Estimates, from a fitted model

# ML-estimated highest optical phonon frequency [meV]; ML-estimated Debye temperature Θ_D [K]
Mg0.33Fe0.67O is 60.2, 577
B0.97Te0.03 is 150, 1098
Ce3CuC is 44.8, 199
Ba2NiSeO6 is 97.6, 351
Ca4F14Mg3 is 61.4, 489
NP2 is 104, 425
CeCs4Sb12 is 25.3, 142
AsVO4 is 118, 436
Bi(AlO2)3 is 117, 483
antimony pentabromide is 33.4, 107
SrPd3S4 is 44.4, 281
Cs2CuMn(BaO)6 (Fm-3m) is 49.7, 185
GdIn4Ga3O12 is 86.9, 445
Cs2KInBr6 is 25.9, 128
Co5Ge3 is 40.7, 403
FeSF is 61.9, 362
CsMoPd3 is 31.5, 178
Pr2Pb3O9 is 77.5, 340
KSiNO is 137, 540
SmSb0.5Nb0.5O4 is 101, 424
K2NaAg0.01Ga0.99F6 is 68.6, 398
Zr0.65Cd0.35O2 is 92.7, 452
Tl2PtI6 is 22.0, 107
InAl3B4O12 is 168, 746